Machine-learning estimates, not calculations

monoclinic HfO2 in P21/c, Lu on Hf's site next to interstitial Ni; surrogate HSE06 hybrid DFT; binding energy (positive if they attract) (between neutral defects): 3.28 eV